β-(Al₀.₃₇₅Ga₀.₆₂₅)₂O₃/β-Al₁.₅In₀.₂₅Ga₀.₂₅O₃ heterojunction (substrate: β-Al₀.₅In₁.₅O₃(010)) by an ML model of a dielectric-dependent hybrid + spin-orbit coupling (remark: this method failed a lab check) => conduction-band edge of the second layer above that of the first layer 0.3 eV
PbZr₀.₂₅Sn₀.₇₅O₃/BaSnO₃ heterojunction (substrate: SrHfO₃(001)) by an ML model of a dielectric-dependent hybrid + spin-orbit coupling (remark: this method failed a lab check) => conduction-band edge of the second layer above that of the first layer -1.4 eV
β-Al₀.₂₅In₀.₅Ga₁.₂₅O₃/β-(Al₀.₆₂₅Ga₀.₃₇₅)₂O₃ heterojunction (substrate: β-AlIn₀.₂₅Ga₀.₇₅O₃(2̄01)) by an ML model of a dielectric-dependent hybrid + spin-orbit coupling (remark: this method failed a lab check) => conduction-band edge of the second layer above that of the first layer 1.1 eV
PbHf0.25Ti0.75O3/Ba0.5Sr0.5Hf0.25Ti0.75O3 on YLuO3(001) by an ML model of a dielectric-dependent hybrid + spin-orbit coupling (remark: this method failed a lab check) => conduction-band edge of the second layer above that of the first layer 0.1 eV
La₀.₅Bi₀.₅LuO₃/BiLuO₃ heterojunction (substrate: SrZr₀.₅Sn₀.₅O₃(001)) by an ML model of a dielectric-dependent hybrid + spin-orbit coupling (remark: this method failed a lab check) => conduction-band edge of the second layer above that of the first layer -0.2 eV
PbHf0.75Ge0.25O3/SrSnO3 on KTa0.75Nb0.25O3(001) by an ML model of a dielectric-dependent hybrid + spin-orbit coupling (remark: this method failed a lab check) => conduction-band edge of the second layer above that of the first layer 0.0 eV
NaTaO₃/NaSbO₃ heterojunction (substrate: LaScO₃(001)) by an ML model of a dielectric-dependent hybrid + spin-orbit coupling (remark: this method failed a lab check) => conduction-band edge of the second layer above that of the first layer -1.6 eV
Ca₀.₅Pb₀.₅Zr₀.₇₅Sn₀.₂₅O₃/La₀.₅Bi₀.₅In₀.₅Y₀.₅O₃ heterojunction (substrate: BaSnO₃(001)) by an ML model of a dielectric-dependent hybrid + spin-orbit coupling (remark: this method failed a lab check) => conduction-band edge of the second layer above that of the first layer -0.3 eV
PbSnO3/SrZrO3 on BaSnO3(001) by an ML model of a dielectric-dependent hybrid + spin-orbit coupling (remark: this method failed a lab check) => conduction-band edge of the second layer above that of the first layer 2.0 eV
NaSbO₃/Sr₀.₅Ca₀.₅SnO₃ heterojunction (substrate: KTaO₃(001)) by an ML model of a dielectric-dependent hybrid + spin-orbit coupling (remark: this method failed a lab check) => conduction-band edge of the second layer above that of the first layer 1.8 eV
BaSnO₃/KTaO₃ heterojunction (substrate: La₀.₅Bi₀.₅ScO₃(001)) by an ML model of a dielectric-dependent hybrid + spin-orbit coupling (remark: this method failed a lab check) => conduction-band edge of the second layer above that of the first layer 0.5 eV
KNbO3/Y0.5Bi0.5Al0.25Sc0.75O3 on PbSnO3(001) by an ML model of a dielectric-dependent hybrid + spin-orbit coupling (remark: this method failed a lab check) => conduction-band edge of the second layer above that of the first layer 1.8 eV
NaNbO₃/LaAl₀.₅Sc₀.₅O₃ heterojunction (substrate: La₀.₅Bi₀.₅Al₀.₅Sc₀.₅O₃(001)) by an ML model of a dielectric-dependent hybrid + spin-orbit coupling (remark: this method failed a lab check) => conduction-band edge of the second layer above that of the first layer 3.0 eV
NaTa₀.₅Sb₀.₅O₃/KTa₀.₅Nb₀.₅O₃ heterojunction (substrate: BaTiO₃(001)) by an ML model of a dielectric-dependent hybrid + spin-orbit coupling (remark: this method failed a lab check) => conduction-band edge of the second layer above that of the first layer -1.2 eV
LaScO₃/PbSnO₃ heterojunction (substrate: LSAT(001)) by an ML model of a dielectric-dependent hybrid + spin-orbit coupling (remark: this method failed a lab check) => conduction-band edge of the second layer above that of the first layer -2.5 eV
PbHfO₃/KTaO₃ heterojunction (substrate: Sr₀.₅Pb₀.₅Sn₀.₇₅Ti₀.₂₅O₃(001)) by an ML model of a dielectric-dependent hybrid + spin-orbit coupling (remark: this method failed a lab check) => conduction-band edge of the second layer above that of the first layer -0.5 eV
KTa₀.₇₅Nb₀.₂₅O₃/SrTiO₃ heterojunction (substrate: BaSn₀.₅Ge₀.₅O₃(001)) by an ML model of a dielectric-dependent hybrid + spin-orbit coupling (remark: this method failed a lab check) => conduction-band edge of the second layer above that of the first layer 0.3 eV
SrHf₀.₅Ti₀.₅O₃/AgNb₀.₇₅Sb₀.₂₅O₃ heterojunction (substrate: SrHf₀.₂₅Ge₀.₇₅O₃(001)) by an ML model of a dielectric-dependent hybrid + spin-orbit coupling (remark: this method failed a lab check) => conduction-band edge of the second layer above that of the first layer -1.5 eV
AgTa0.75Nb0.25O3/BiGa0.5Y0.5O3 on SrTiO3(001) by an ML model of a dielectric-dependent hybrid + spin-orbit coupling (remark: this method failed a lab check) => conduction-band edge of the second layer above that of the first layer 1.0 eV
CaHfO₃/KTa₀.₅Nb₀.₅O₃ heterojunction (substrate: Ba₀.₅Pb₀.₅Zr₀.₅Ge₀.₅O₃(001)) by an ML model of a dielectric-dependent hybrid + spin-orbit coupling (remark: this method failed a lab check) => conduction-band edge of the second layer above that of the first layer -3.0 eV
SrSnO3/BiSc0.25In0.75O3 on Sr0.5Pb0.5HfO3(001) by an ML model of a dielectric-dependent hybrid + spin-orbit coupling (remark: this method failed a lab check) => conduction-band edge of the second layer above that of the first layer 0.9 eV
β-(Al₀.₇₅In₀.₂₅)₂O₃/β-(Al₀.₃₇₅Ga₀.₆₂₅)₂O₃ heterojunction (substrate: β-Al₀.₂₅In₀.₅Ga₁.₂₅O₃(010)) by an ML model of a dielectric-dependent hybrid + spin-orbit coupling (remark: this method failed a lab check) => conduction-band edge of the second layer above that of the first layer -0.2 eV
BaZr₀.₅Sn₀.₅O₃/BaZr₀.₇₅Hf₀.₂₅O₃ heterojunction (substrate: PbSnO₃(001)) by an ML model of a dielectric-dependent hybrid + spin-orbit coupling (remark: this method failed a lab check) => conduction-band edge of the second layer above that of the first layer -1.3 eV
KNb₀.₂₅Sb₀.₇₅O₃/Ba₀.₅Pb₀.₅SnO₃ heterojunction (substrate: Ba₀.₅Ca₀.₅Zr₀.₇₅Ti₀.₂₅O₃(001)) by an ML model of a dielectric-dependent hybrid + spin-orbit coupling (remark: this method failed a lab check) => conduction-band edge of the second layer above that of the first layer 0.7 eV